Predictions of a model fitted to DFT for materials that may not exist (not first-principles results).

When Cu3 Ir2 Sn2 (space group P63/mmc) is calculated with ML-DFT (r2SCAN), the transverse sound speed is 2.03 km/s.

We ran ML-DFT (r2SCAN) on Ca1 Ir1 Ni1 P2 (space group I-4m2) and found that its absorption of a small sphere in water (700 to 1350 nm) is 6.55 μm²/μm³.

When Hf5 Mn4 Pd1 (space group P4/mmm) is calculated with ML-DFT (r2SCAN), the highest plasma frequency is 3.78 eV.

We ran ML-DFT (r2SCAN) on SrRu2IrGa4 (space group R-3m) and found that its formation energy with spin-orbit coupling is -0.42 eV/atom.

We ran ML-DFT (r2SCAN) on N1 Pd1 Si1 Ti1 (space group P4/nmm) and found that its universal anisotropy index is 1.31.

When C12H16OMo2 (space group P-1) is calculated with ML-r²SCAN + spin-orbit coupling, the valence spin splitting coefficient α is 0.0000 eV Å.

When Mn1 Ni1 Pt1 Zn9 (space group P-1) is calculated with ML-DFT (r2SCAN), the cohesive energy with spin-orbit coupling is 2.36 eV/atom.

We ran ML-DFT (r2SCAN) on Ba2PdPt3 (space group R-3m) and found that its interband ε2 (2 eV) is 23.3.

We ran ML-r²SCAN+U on Mn1 O12 V4 (space group P1) and found that its hole density of states mass is 9.2 m_e.

When K2Se (space group Pnma) is calculated with ML-r²SCAN+rVV10, the widest phonon gap is 0 cm-1.

We ran ML-DFT (r2SCAN) on Y2Ag4Sb4Ir4Au (space group Cmmm) and found that its resistivity times mean free path along worst axis is 39.0 ×10⁻¹⁶ Ω m².

When HfO2(111) [Fm-3m] deposited on Ag3PO4(110) [P-43n] is calculated with ML-r²SCAN+rVV10, the shortest distance across is 2.13 Å.

When Nb1 Ta2 Ti1 (space group P4/mmm) is calculated with ML-DFT (r2SCAN), the lowest plasmon is 14.7 eV.

We ran ML-hybrid DFT (HSE06) on In1 Lu1 O7 Ti1 Zn2 (space group Fmm2) and found that its volume is 12.1 Å³/atom.

When Ba1 Cu3 O12 Pt4 (space group Im-3) is calculated with ML-r²SCAN shifted to the HSE06 gap, the refractive index at 589 nm is 3.27.

When Ir1 Pd2 Tm1 (space group Pm-3m) is calculated with ML-DFT (r2SCAN), the interband ε2 (0.75 eV) is 40.4.

When AgZn2GaS4 (space group I-42m) is calculated with ML-DFT (r2SCAN), the electron mass (in the ab plane) is 0.195 m_e.

We ran ML-DFT (r2SCAN) on Sc6ON5 (space group C2/m) and found that its mean sound speed is 6.72 km/s.

When P42/mnm V8N(100) on Pm-3m CsPbCl3(100) is calculated with ML-r²SCAN+rVV10 with HSE06 band edges (remark: this method failed a lab check), the hole barrier is 0.87 eV.

When Cu3VSe4 (space group Fmm2) (at 300 K) is calculated with ML-r²SCAN+rVV10, the lattice thermal conductivity in 100 nm grains is 2.60 W/(m K).

When Al1 Rh1 Sn1 (space group Pnma) is calculated with ML-DFT (r2SCAN), the highest phonon frequency is 341 cm-1.

When Rh5Ga2Al (space group Pbam) is calculated with ML-DFT (r2SCAN), the states at Fermi level with spin-orbit coupling is 0.545 per eV per atom.

When Ag2 Ba1 Ga2 Mg2 (space group R-3m) is calculated with ML-DFT (r2SCAN), the least unscreened plasma energy over polarisations is 3.37 eV.

We ran ML-DFT (r2SCAN) on Ba2IrN2 (space group I4/mmm) and found that its bulk over shear modulus is 2.21.